Machine-learning estimates, not calculations

{"formula": "zinc-blende GaP", "sg": "F-43m", "case": "Al on Ga's site next to Li on Ga's site", "xc": "ML-estimated HSE06", "remark": "shallow levels aren't counted", "charge transition level (0/-1) below the conduction band minimum [eV]": 2.11}
{"formula": "ZnTe", "sg": "F-43m", "case": "complex of Mg replacing a Zn atom and a Zn interstitial", "xc": "surrogate HSE06", "remark": "shallow levels aren't counted", "depth of the +2/0 level below the CBM [eV]": 0.91}
{"formula": "cubic In2O3", "case": "Ga on In's site next to interstitial Cu", "xc": "surrogate HSE06", "remark": "shallow levels aren't counted", "transition level below conduction band (+2/+1) [eV]": 1.04}
{"formula": "rutile SnO2", "case": "complex of Zn substituting for Sn and B substituting for Sn at nearest-neighbour separation", "xc": "ML-HSE06", "remark": "shallow levels aren't counted", "+1/0 transition level relative to the CBM (downward) [eV]": 2.36}
{"formula": "monoclinic HfO2", "case": "substitutional I on the O site in the first coordination shell of a vacant O site", "xc": "ML-predicted HSE06", "remark": "shallow levels aren't counted", "transition level below conduction band (-1/-2) [eV]": 0.19}
{"formula": "periclase (MgO)", "case": "complex of In on the Mg site and a Cl interstitial", "xc": "ML-HSE06", "remark": "shallow levels aren't counted", "distance of the 0/-1 level below the conduction band [eV]": 0.28}
{"formula": "alpha-Al2O3", "sg": "R-3c", "case": "one N atom in an interstitial position with Si substituting for Al as its nearest neighbour", "xc": "estimated HSE06", "remark": "shallow levels aren't counted", "+3/+2 thermodynamic level below the CBM [eV]": 7.07}
{"formula": "Si2N2O", "sg": "Cmc21", "case": "vacant N site next to Mn on the Si sublattice", "xc": "estimated HSE06", "remark": "shallow levels aren't counted", "ε(-1/-2) measured down from the conduction band edge [eV]": 1.88}
{"formula": "bulk 2H-WSe2", "case": "Ta occupying one W site immediately neighbouring one Ti atom in place of a host W atom", "xc": "surrogate HSE06", "remark": "shallow levels aren't counted", "energy of the 0/-1 transition below the conduction band bottom [eV]": 1.32}
{"formula": "cuprite Cu2O", "case": "nearest-neighbor pair of a nitrogen interstitial and the oxygen vacancy", "xc": "surrogate HSE06", "remark": "shallow levels aren't counted", "+1/0 thermodynamic level below the CBM [eV]": 1.36}
{"formula": "alpha-quartz SiO2", "sg": "P3221", "case": "B_Si substitution next to a Cd_Si substitution", "xc": "ML-estimated HSE06", "remark": "shallow levels aren't counted", "charge transition level (0/-1) below the conduction band minimum [eV]": 5.89}
{"formula": "rutile GeO2", "case": "nearest-neighbor pair of an extra, interstitial Cr atom and substitutional F on the O sublattice", "xc": "surrogate HSE06", "remark": "shallow levels aren't counted", "+1/0 thermodynamic level below the CBM [eV]": 0.03}
{"formula": "monoclinic ZrO2", "sg": "P21/c", "case": "Fe_Zr-Re_Zr complex", "xc": "ML-estimated HSE06", "remark": "shallow levels aren't counted", "distance of the +4/+3 level below the conduction band [eV]": 4.94}
{"formula": "rhombohedral LaAlO3", "case": "nearest-neighbor pair of an Al interstitial and Ge substituting for La", "xc": "ML-predicted HSE06", "remark": "shallow levels aren't counted", "ε(-1/-2) measured down from the conduction band edge [eV]": 0.58}
{"formula": "A-La2O3", "case": "nearest-neighbour configuration of Sb at a site normally held by La and Ag at a site normally held by La", "xc": "estimated HSE06", "remark": "shallow levels aren't counted", "distance of the +1/0 level below the conduction band [eV]": 4.24}
{"formula": "zircon, ZrSiO4", "case": "Y occupying one Zr site and Al substituting for Zr on neighbouring sites", "xc": "ML-HSE06", "remark": "shallow levels aren't counted", "charge transition level (0/-1) below the conduction band minimum [eV]": 5.55}
{"formula": "rutile TiO2", "case": "In on Ti's site next to interstitial Cl", "xc": "estimated HSE06", "remark": "shallow levels aren't counted", "ε(+2/+1) measured down from the conduction band edge [eV]": 3.05}
{"formula": "β-Si3N4", "case": "Si on N's site next to Sn on Si's site", "xc": "ML-HSE06", "remark": "shallow levels aren't counted", "distance of the -1/-3 level below the conduction band [eV]": 0.79}
{"formula": "silicon", "case": "O in place of one Si atom next to interstitial Mn", "xc": "estimated HSE06", "remark": "shallow levels aren't counted", "+1/0 thermodynamic level below the CBM [eV]": 0.25}
{"formula": "β-SiC", "case": "nearest-neighbor pair of Sn replacing a Si atom and S in place of one Si atom", "xc": "ML-estimated HSE06", "remark": "shallow levels aren't counted", "+2/+1 level below the conduction band minimum [eV]": 0.5}
{"formula": "β-Ga2O3", "case": "complex of copper substituting for gallium and magnesium substituting for gallium", "xc": "ML-estimated HSE06", "remark": "shallow levels aren't counted", "ε(-1/-2) measured down from the conduction band edge [eV]": 2.06}
{"formula": "Hf0.5Zr0.5O2 in hafnia's polar orthorhombic form, with Hf and Zr in alternate (001) planes", "case": "Ag on Zr's site next to a vacancy of Zr", "xc": "ML-predicted HSE06", "remark": "shallow levels aren't counted", "E_C − ε(-3/-4) [eV]": 3.35}
{"formula": "cubic BN", "case": "complex formed by a vanadium interstitial and a substitutional Hf impurity at the B site", "xc": "ML-estimated HSE06 hybrid DFT", "remark": "shallow levels aren't counted", "(3+/2+) CTL below the CBM [eV]": 3.71}
{"formula": "zinc-blende ZnS", "case": "Zr occupying one Zn site paired with substitutional N on the S site at nearest-neighbour distance", "xc": "ML-HSE06", "remark": "shallow levels aren't counted", "+1/-1 transition level relative to the CBM (downward) [eV]": 0.58}
{"formula": "germanium", "case": "Au on Ge's site next to B on Ge's site", "xc": "ML-HSE06", "remark": "shallow levels aren't counted", "+1/0 level below the conduction band minimum [eV]": 0.73}
{"formula": "wurtzite GaN", "case": "B on Ga's site next to Si on N's site", "xc": "estimated HSE06", "remark": "shallow levels aren't counted", "transition level below conduction band (+1/0) [eV]": 1.91}
{"formula": "zinc-blende InP", "case": "Al_In-H_i complex", "xc": "estimated HSE06", "remark": "shallow levels aren't counted", "depth of the +1/-1 level below the CBM [eV]": 0.05}
{"formula": "zinc-blende GaAs", "case": "Fe on the Ga site beside Fe at a Ga site", "xc": "ML-predicted HSE06", "remark": "shallow levels aren't counted", "CBM-referenced depth of ε(-1/-2) [eV]": 0.48}
{"formula": "CaF2", "sg": "Fm-3m", "case": "S_F substitutional defect next to a vacant Ca site", "xc": "estimated HSE06", "remark": "shallow levels aren't counted", "transition level below conduction band (+1/0) [eV]": 6.05}
{"formula": "InGaZnO4", "sg": "P2/m", "case": "hafnium atom occupying an indium site next to a Co_i interstitial, an ordered alloy", "xc": "ML-HSE06", "remark": "shallow levels aren't counted", "+3/+2 transition level relative to the CBM (downward) [eV]": 1.43}
{"formula": "CuAu-type InGaAs2", "case": "Sn_In-Ga_i complex, an ordered alloy", "xc": "surrogate HSE06", "remark": "shallow levels aren't counted", "CBM-referenced depth of ε(+2/0) [eV]": 0.06}